TaPrO4 (space group C2/c), Ta-on-Pr antisite defect, at the chemical potential limit most favorable to the defect by ML-r²SCAN with HSE06 band edges (remark: further charges may be stable) => defect formation energy ΔHD,q (q = +2, EF = EV) -5.63 eV
Mg2SrTe3 (space group P-62m), Te self-interstitial, at the chemical potential limit most favorable to the defect by ML-r²SCAN with HSE06 band edges (remark: further charges may be stable) => defect formation energy ΔHD,q (q = +2, EF = EV) 0.86 eV
Al4CdAs4Se (space group R3m), Se vacancy defect, at the chemical potential limit most favorable to the defect by ML-r²SCAN with HSE06 band edges (remark: further charges may be stable) => defect formation energy ΔHD,q (q = +2, EF = EV) 0.46 eV
ZnTe (space group P63mc), interstitial Te, in the growth that favours it most by ML-r²SCAN+rVV10 with HSE06 band edges (remark: further charges may be stable) => defect formation energy ΔHD,q (q = +2, EF = EV) 2.29 eV
MgCdSe2 (space group P-4m2), Mg on Cd's site, in the growth that favours it most by ML-r²SCAN+rVV10 with HSE06 band edges (remark: further charges may be stable) => defect formation energy ΔHD,q (q = +2, EF = EV) 0.92 eV
MnCO3 (space group P2/c), substitutional Al on the Mn site, at the chemical potential limit most favorable to the defect by ML-r²SCAN with HSE06 band edges (remark: further charges may be stable) => defect formation energy ΔHD,q (q = +2, EF = EV) -1.58 eV
Ca2Sn (space group Pnma), Al on Sn's site, in the growth that favours it most by ML-r²SCAN with HSE06 band edges (remark: further charges may be stable) => defect formation energy ΔHD,q (q = +2, EF = EV) 1.29 eV
MnKHP3O10 (space group P-1), Mn vacancy defect, at the chemical potential limit most favorable to the defect by ML-r²SCAN with HSE06 band edges (remark: further charges may be stable) => defect formation energy ΔHD,q (q = +2, EF = EV) 2.79 eV
HgBaSe2 (space group Pmc2_1), substitutional Pd on the Hg site, at the chemical potential limit most favorable to the defect by ML-r²SCAN+rVV10 with HSE06 band edges (remark: further charges may be stable) => defect formation energy ΔHD,q (q = +2, EF = EV) 0.36 eV
Zn2MnSiGeO7 (space group P2_1/m), substitutional Fe on the Mn site, at the chemical potential limit most favorable to the defect by ML-r²SCAN with HSE06 band edges (remark: further charges may be stable) => defect formation energy ΔHD,q (q = +2, EF = EV) -1.50 eV
AlLaO3 (space group Pnma), Al-on-La antisite defect, at the chemical potential limit most favorable to the defect by ML-r²SCAN with HSE06 band edges (remark: further charges may be stable) => defect formation energy ΔHD,q (q = +2, EF = EV) 1.97 eV
BaSiSb2 (space group Cmce), La on Ba's site, in the growth that favours it most by ML-r²SCAN with HSE06 band edges (remark: further charges may be stable) => defect formation energy ΔHD,q (q = +2, EF = EV) 0.89 eV
CaF2 (space group Pnma), Te on F's site, in the growth that favours it most by ML-r²SCAN with HSE06 band edges (remark: further charges may be stable) => defect formation energy ΔHD,q (q = +2, EF = EV) -3.04 eV
SnMo2O5 (space group Cmcm), Mo-on-Sn antisite defect, at the chemical potential limit most favorable to the defect by ML-r²SCAN with HSE06 band edges (remark: further charges may be stable) => defect formation energy ΔHD,q (q = +2, EF = EV) -0.81 eV
GaRhS3 (space group Cmc2_1), substitutional vanadium on the Rh site, at the chemical potential limit most favorable to the defect by ML-r²SCAN+rVV10 with HSE06 band edges (remark: further charges may be stable) => defect formation energy ΔHD,q (q = +2, EF = EV) 0.27 eV
InP2 (space group P4_32_12), substitutional As on the P site, at the chemical potential limit most favorable to the defect by ML-r²SCAN with HSE06 band edges (remark: further charges may be stable) => defect formation energy ΔHD,q (q = +2, EF = EV) 0.55 eV